Approximate values from a learned model for known or invented materials (not first-principles results)

C0.74H0.14N0.07W0.05 glass (2.322 g/cm3) by ML-r2SCAN+rVV10 (remark: a learned potential made the glass) => modulus of elasticity 267 GPa
amorphous Zr70Mg30 by ML-r²SCAN (remark: a learned potential made the glass; the modulus is about 15% above a fully relaxed glass's) => modulus of elasticity 62 GPa
glassy Co0.62Fe0.29B0.09 by ML-r²SCAN (remark: a learned potential made the glass; the modulus is about 15% above a fully relaxed glass's) => modulus of elasticity 161 GPa
Ti0.57B0.35Sn0.08O1.82 glass by ML-r2SCAN+rVV10 (remark: a learned potential made the glass) => modulus of elasticity 92 GPa